Q: What does ML-HSE06 with spin–orbit coupling give for the Si$_{0.96875}$Sn$_{0.03125}$/AlAs interface, strained to GaAs (001) (remark: this method failed a lab check)?
A: The valence band offset of Si$_{0.96875}$Sn$_{0.03125}$ with respect to AlAs is 0.5 eV.

Q: What does ML-r²SCAN, quasi-harmonic to first order give for monoclinic Ga$_8$C (space group C2/m, monoclinic)?
A: The mean linear thermal expansion coefficient at 300 K from r2SCAN is 17 ppm/K.

Task: estimate the ML-DFT-HSE06 result for trigonal TaV$_3$Sn$_2$C$_3$ (space group P$\bar{3}$m1, trigonal).
Answer: estimated band-gap energy 0.0 eV

Q: What does ML-DFT-r2SCAN give for orthorhombic Li$_2$SrBr$_4$ (space group Cmmm, orthorhombic)?
A: The static k value is 10.

Q: What does ML-r²SCAN with HSE06 band edges give for the TaAl$_3$/Si(001) interface, with interfacial Bi (remark: this method failed a lab check)?
A: The φ$_{Bn}$ is 0.3 eV.

Q: What does ML-r²SCAN+U give for tetragonal BaTi$_2$O$_4$ (space group I4$_1$/a, tetragonal)?
A: The hole effective mass is 10 m0.

Task: estimate the ML-r²SCAN+rVV10 result for Tl2TaSI5 (space group I4mm).
Answer: m$_e$* 0.9 m0

Task: estimate the ML-DFT-r2SCAN result for tetragonal Pd$_4$CuPt$_4$ (space group I4/mmm, tetragonal).
Answer: unscreened plasma frequency 5.8 eV

Task: estimate the ML-r²SCAN+rVV10 result for monoclinic Y$_2$SiS$_5$ (space group P2$_1$/c, monoclinic).
Answer: average lattice thermal conductivity κ$_L$ at 300 K without isotope scattering (Boltzmann transport equation, r2SCAN) 1.6 W m-1 K-1

Q: What does an ML model of the study of a defect (r²SCAN, against HSE06's band edges, with one trapped carrier's self-interaction removed) give for the N$_\text{O}$ defect in hexagonal CaSO$_3$ (space group P6$_3$, hexagonal) (remark: further charges may be stable)?
A: The mid-gap defect formation energy in the most favourable chemical-potential limit is 2.0 eV.

Q: What does ML-r²SCAN with HSE06's shift give for germanium-antimony-tellurium glass (70 at.% Ge, 14 at.% Sb and 16 at.% Te) (remark: a learned potential made the glass; this method failed a lab check)?
A: The estimated E$_{Tauc}$ is 0.3 eV.

Q: What does ML-DFT-r2SCAN give for rhombohedral SrSnB$_2$S$_6$ (space group R$\bar{3}$, rhombohedral)?
A: The hole effective mass is 1.4 m0.

Task: estimate the ML-DFT-HSE06 result for the V$_\text{Ni}$ defect in orthorhombic CaMnBe$_2$Cr$_6$Ni$_2$O$_{15}$ (space group Pbam, orthorhombic) (remark: further charges may be stable).
Answer: (-1/0) defect level above the top of the valence band 0.9 eV

Task: estimate the ML-DFT-r2SCAN result for orthorhombic Lu$_2$Ni$_2$Co (space group Immm, orthorhombic).
Answer: estimated band-gap energy 0.0 eV

Q: What does ML-HSE06 with spin–orbit coupling give for GaAs0.625Sb0.375/InAs0.8125Sb0.1875 on GaAs(001) (remark: this method failed a lab check)?
A: The conduction band offset of InAs$_{0.8125}$Sb$_{0.1875}$ with respect to GaAs$_{0.625}$Sb$_{0.375}$ is -0.6 eV.

Q: What does ML-r²SCAN+rVV10 give for La$_{23.6}$Sc$_{16.4}$O$_{60}$ glass (remark: a learned potential made the glass)?
A: The E-modulus is 95 GPa.

Q: What does ML-DFT-r2SCAN give for amorphous SiO2/HfO2 with an oxide layer of 75% Pm and 25% Lu (remark: a learned potential made the glass; this method failed a lab check; the HfO2 is largely crystalline)?
A: The threshold voltage shift is -0.48 V.

Q: What does ML-DFT-r2SCAN give for the Pb impurity in Au at T = 500 K?
A: The grain boundary segregation free energy is -0.5 eV.

Q: What does ML-r²SCAN+rVV10 give for monoclinic GeNTe (space group C2/m, monoclinic)?
A: The bulk modulus K is 18 GPa.

Q: What does ML-r²SCAN+rVV10 give for C7H19CoN12 (space group P-1)?
A: The estimated band-gap energy is 2.6 eV.

Task: estimate the ML-r²SCAN+rVV10 with HSE06 band edges result for cubic Nb$_3$Sn(111)/rhombohedral Sb$_2$TeSe$_2$(0001) (remark: this method failed a lab check).
Answer: φ$_{Bn}$ 0.1 eV

Q: What does ML-DFT-r2SCAN give for orthorhombic YZr$_4$NbGe$_2$N$_4$ (space group Cmmm, orthorhombic)?
A: The bulk modulus K is 178 GPa.

Task: estimate the ML-r²SCAN with HSE06 band edges result for Al vacancy in GdAl3O6 (space group P21/m) (in the growth that favours it most) (remark: further charges may be stable).
Answer: defect formation enthalpy with the Fermi energy at midgap 0.8 eV

Task: estimate the ML-DFT-r2SCAN result for the Sc$_3$CoC$_4$/Si(110) interface, with interfacial Li.
Answer: interface energy 0.2 J/m2